Neural-network predictions for known or invented materials (not calculations):

MgZnSe2 (space group Cm, #8), vanadium dopant on a magnesium site, at the chemical potential limit most favorable to the defect by ML-r²SCAN+rVV10 with HSE06 band edges (remark: further charges may be stable) => defect formation energy of the 0 charge state for EF at the valence band edge 1.27 eV
C12H16Cl2O2 (space group P2_1/c, #14) by ML-r²SCAN+rVV10 shifted to the HSE06 gap => E_onset (direct absorption, α = 10/μm) 4.66 eV
NiRu2PtP4 (space group R-3m) by ML-r²SCAN => density ρ 8.75 g cm⁻³
YbGd4Re2Ru2O16 (space group P2_1/c, #14) by ML-r²SCAN => Poisson ratio 0.313
Rh2MnO4 (space group Cm, #8), for T = 300 K by ML-r²SCAN+U => percentage contribution of tunneling to thermal conductivity 0.9
BaSr2MgRh (space group P4/mmm, #123) by ML-r²SCAN => visible light transmittance of a 10 nm film 40.9 %
LaPd3Bi2 (space group P6mm, #183) by ML-r²SCAN => imaginary part of the dielectric constant due to interband transitions at 3 eV 12.6
SrYb(CN2)Cl2 (space group Cm, #8) by ML-r²SCAN => r2SCAN Eg w/o SOC 0.88 eV